formula & symmetry & theory & elastic constant (C12) [GPa] \\
\hline
Ni2SeO & Cmm2 & ML-r2SCAN meta-GGA & 55 \\